Learned estimates of DFT results for real and hypothetical materials (not simulated directly)

Calculations on a-HfScZrOxNy (Hf:Sc:Zr = 76:18:6, O:N = 62:38) with ML-r2SCAN+rVV10 (remark: a learned potential made the glass) yield a formation energy of -2.95 eV/atom.